Properties predicted by machine learning for materials that may not exist (not calculations):

According to ML-r²SCAN shifted to the HSE06 gap, Li8YSbAs2O12 (P-1) has a refractive index at 589 nm of 1.81.

According to ML-r²SCAN shifted to the HSE06 gap, monoclinic Cs1 F5 In1 K1 (C2/c) has a refractive index at 589 nm of 1.42.

At the ML-r²SCAN shifted to the HSE06 gap level, tetragonal Mg4 Si1 Sn1 (P4/mmm) shows a refractive index at 589 nm of 4.98.

At the ML-r²SCAN+U shifted to the HSE06 gap level, rhombohedral Mg1 Mn1 Ni1 O4 (R-3m) shows a refractive index at 589 nm of 2.24.

At the ML-r²SCAN+U shifted to the HSE06 gap level, monoclinic cerium scandate (P2₁/c) shows a refractive index at 589 nm of 2.06.

At the ML-r²SCAN+rVV10 shifted to the HSE06 gap level, monoclinic Cl11 La6 Rh1 (C2/m) shows a refractive index at 589 nm of 2.29.

According to ML-r²SCAN+rVV10 shifted to the HSE06 gap, monoclinic C₁₃H₉BrOS (P2₁) has a refractive index at 589 nm of 2.01.

At the ML-r²SCAN+rVV10 shifted to the HSE06 gap level, rhombohedral S1 Sc1 Se1 Tl1 (R3m) shows a refractive index at 589 nm of 3.17.